Machine-learning estimates, not calculations

| compound | space group | case | functional | migration barrier [eV] |
|---|---|---|---|---|
| zinc blende GaP | - | Va_Ga-mediated K_Ga diffusion, q=-5 | ML-estimated HSE | 2.39 |
| SiC | P63mc | As migration by the interstitial mechanism, 4H, charge +2 | surrogate r²SCAN | 2.48 |
| monoclinic ZrO₂ | - | diffusion of interstitial Ti, q=+3 | ML-estimated HSE | 2.4 |